Compound; Space group; Theory; Electron band mass [mₑ]
BaAgAuSiTe4; C2; ML-r2SCAN+rVV10; 0.37